Compound; Space group; Case; Theory; Remark; Result
hafnium aluminum oxynitride glass (Al/(Hf+Al) = 0.08, N/(N+O) = 0.14); -; -; ML-DFT-r2SCAN; a learned potential made the glass; zero-frequency dielectric constant 20
La2TiIr4Ga3; P-4m2; (112) surface; ML-DFT-r2SCAN; -; vacuum work function 3.8 eV